# Properties predicted by machine learning for real and hypothetical materials

Mg5Al2Si2 [No. 12] was studied in ML-r²SCAN, where its formation energy from the elements equals 0.00 eV atom⁻¹.
Sn(100) in contact with X1 oxyorthosilicate-type La2SiO5(100) was studied in ML-r²SCAN+rVV10 with HSE06 band edges, where its barrier height ΦBn equals 2.58 eV.
The Mn_In defect in diindium trioxide (In2O3) [No. 206] was studied in ML-HSE06 (remark: further charges may be stable), where its ε(+1/0) − Ev equals 1.38 eV.
Rb4Ge3B6O17 [No. 9] was studied in ML-r²SCAN, where its effective mass (holes) equals 22.0 m_e.
Within ML-r²SCAN+rVV10 with HSE06 band edges, N on S's site in CsDyS4 [P4/nbm] (remark: further charges may be stable; 4f levels left out) is found to have an ε(0/-1) − Ev of 0.64 eV.
The (11-24) surface plane of SrAg3Cu2 [No. 191] was studied in ML-r²SCAN, where its work function equals 3.43 eV.
Within ML-r²SCAN, Ti3Cu4 on c-BN(110) is found to have an energy per unit interface area of 2.43 J m⁻².
The In_Cd defect in Cd2OS [No. 156] was studied in ML-HSE06 (remark: further charges may be stable), where its ε(+1/0) − Ev equals 1.15 eV.
Within ML-r²SCAN, Sc5FePd2 [Pbam] is found to have a ħω_p of 2.13 eV.
Within ML-r²SCAN+D3, amorphous As0.37Sb0.63 (remark: a learned potential made the glass) is found to have a formation energy per atom (ΔEf) of -0.01 eV atom⁻¹.
Ir(001) on Al2SiO5(101) (andalusite structure) was studied in ML-r²SCAN+rVV10 with HSE06 band edges, where its barrier height ΦBn equals 3.41 eV.
amorphous yttrium aluminum silicon oxynitride (Al/(Y+Al+Si) = 0.29, Si/(Y+Al+Si) = 0.17, N/(N+O) = 0.77) was studied in ML-r²SCAN (remark: a learned potential made the glass), where its static dielectric constant ε0 equals 17.0.
Within ML-r²SCAN, Eu3OsO7 [No. 166] is found to have an average linear thermal expansion coefficient at 300 K of 6.9 ppm/K.
Within ML-r²SCAN, the Pd3B–GaAs(110) interface is found to have an energy per unit interface area of 0.43 J m⁻².
The (112) surface plane of CaRh2As2 [No. 139] was studied in ML-r²SCAN, where its work function equals 4.17 eV.
Ti15MgN16S8 [No. 123] was studied in ML-r²SCAN, where its shear modulus equals 76 GPa.
Within an ML model of a dielectric-dependent hybrid+SOC, PbHfxGe1−xO3 (x = 0.5)/Ba0.5Ca0.5Sn0.75Ti0.25O3 grown on CaZr0.5Ge0.5O3(001) (remark: this method failed a lab check) is found to have a conduction band offset ΔEc (positive if lower in PbHf0.5Ge0.5O3) of 0.71 eV.
W2Tc2H3 [Pbam] was studied in ML-r²SCAN, where its predicted band-gap energy equals 0.00 eV.
Within ML-r²SCAN, MnGa7Al24N32 [No. 8] is found to have a shear modulus of 115 GPa.
Within ML-r²SCAN, a stack with a mixed oxide of tungsten (75%) and tantalum (25%) between amorphous SiO2 and amorphous HfO2 (remark: a learned potential made the glass; this method failed a lab check; the HfO2 is largely crystalline) is found to have a threshold voltage shift of -0.216 V.
Within ML-HSE06+SOC, Si1−xGex (x = 0.1875)/Ge grown on Si0.59Ge0.41(001) (remark: this method failed a lab check) is found to have a valence band offset ΔEv (positive if lower in Ge) of -0.75 eV.
Within ML-r²SCAN+rVV10 with HSE06 band edges, monolayer WSi2N4 on Zn(0001) (remark: this method failed a lab check) is found to have a barrier height ΦBn of 0.96 eV.
Within ML-r²SCAN with HSE06 band edges, the Ca_In defect in InGaO3 [No. 194] (in the growth that favours it most) (remark: further charges may be stable) is found to have a defect formation energy at mid-gap of 1.94 eV.
The (011) surface plane of Ca14Ge11N6 [No. 59] was studied in ML-r²SCAN+rVV10, where its work function equals 3.18 eV.